Within ML-DFT-r2SCAN, AsP6 in P2 is found to have a hole mass of 0.93 m_e. Within ML-DFT-r2SCAN, Nb2AsO7F in Cmmm is found to have a hole mass of 2.37 m_e. SrPtAs2O5 in P6_3/m was studied in ML-DFT-r2SCAN, where its predicted band gap equals 2.33 eV. Within ML-DD-RSH-CAM, As on Sn's site in Ca2Sn in Pnma (remark: further charges may be stable) is found to have a transition level above valence band (+1/0) of 0.36 eV. amorphous Ge16Si19Se65 was studied in ML-r²SCAN+D3 (remark: a learned potential made the glass), where its formation energy equals -0.30 eV/atom. Within ML-DFT-r2SCAN, BiSiF7 in P2_1 (T/K = 300) is found to have an isotopically pure lattice thermal conductivity of 1.26 W/(m K). P63/mmc Mo2GaC(0001) on Pbam Bi2Al4O9(010) was studied in ML-r²SCAN+rVV10 with HSE06 band edges (remark: this method failed a lab check), where its electron barrier equals 1.21 eV. Cs2ScSbAsS3 in R3 was studied in ML-r²SCAN+rVV10, where its bulk modulus equals 26.9 GPa. a-SnO2–GeO2–SiO2 (67 mol% SnO2, 25 mol% GeO2, 8 mol% SiO2) was studied in ML-r²SCAN with HSE06's shift (remark: a learned potential made the glass; this method failed a lab check), where its predicted Tauc gap equals 2.64 eV. Within ML-DFT-r2SCAN, ZnSbF5 in P2_1/c is found to have a hole mass of 3.3 m_e. the Y5Ge3–β-Ga2O3(001) interface was studied in ML-DFT-r2SCAN, where its interface energy equals -3.86 J/m². Within ML-r²SCAN+rVV10, CoAl(110)/SnO2(110) (remark: this method failed a lab check) is found to have a work of separation of 1.99 J/m². Ba3SbIrO6 in R-3c was studied in ML-DFT-r2SCAN (remark: without LO-TO splitting), where its highest zone-center phonon frequency equals 594 cm⁻¹. Within ML-r²SCAN+U, Li4CrF7 in F-43m is found to have a formation energy of -3.14 eV per atom. Within ML-DFT-r2SCAN, Sr4Si2H4Pd2O11 in C222 is found to have a static dielectric constant of 10.5. AlTiOSe2Cl in P-3m1 was studied in ML-r²SCAN+D4, where its predicted band gap equals 0.00 eV. Within ML-DFT-r2SCAN, MgCd6HgSe8 in Pmna is found to have a static dielectric constant of 10.7. Within ML-DFT-r2SCAN, V2BrNO10 in P1 is found to have a static dielectric constant of 11.6. Within ML-r²SCAN+rVV10, monolayer PdS2 on RuAl(110) is found to have a unrelaxed work of separation of 2.84 J/m². Within ML-DFT-r2SCAN, a Ti2MnRh3(130) slab in Cmmm is found to have a work function of 4.09 eV. a MgRh6SiSb3(11-20) slab in P-6m2 was studied in ML-BEEF-vdW, on RPBE's structures, where its adsorption energy of S by BEEF-vdW equals -1.54 eV. amorphous Sc48Sr39Si13 oxide was studied in an ML model of a learned potential, where its density equals 3.92 g/cm³. a-ZnO-Ga2O3-In2O3 (molar ratio 61.1:25:13.9) was studied in ML-DFT-r2SCAN (remark: a learned potential made the glass), where its static dielectric constant equals 13.1. Within ML-DFT-HSE06, Ca6HfSe8 in P3m1 is found to have an electronic permittivity of 5.36. K3SbTe3Se in P-1 was studied in ML-r²SCAN and r²SCAN+rVV10, where its static dielectric constant equals 8.6. Within ML-DFT-r2SCAN, amorphous Fe58Ni21B15Si6 (remark: a learned potential made the glass; the modulus is about 15% above a fully relaxed glass's) is found to have a Young's modulus of 156 GPa. Within ML-DFT-r2SCAN, a Hf3SnO7(110) slab in P2_1/m is found to have an ionization potential of 5.64 eV. a film of monoclinic Ta6S(10-1) on orthorhombic PtGeSe(010) was studied in ML-r²SCAN+rVV10 with HSE06 band edges (remark: this method failed a lab check), where its electron barrier equals 0.26 eV. Within ML-r²SCAN with hybrid band edges, the amorphous Nb2Ti2O9–4H-SiC interface (remark: a learned potential made the glass; this method failed a lab check) is found to have an electron barrier of -0.27 eV. P-3m1 Sc2C(10-10) on Pbam PbZrO3(001) was studied in ML-r²SCAN+rVV10 with HSE06 band edges (remark: this method failed a lab check), where its electron barrier equals 0.15 eV. Be2AlSiPSe4 in C2221 was studied in ML-DFT-r2SCAN, where its shear modulus equals 43.7 GPa. Within ML-DFT-r2SCAN, NiRh3Be16In4 in P-43m is found to have a plasma energy in r2SCAN of 2.95 eV.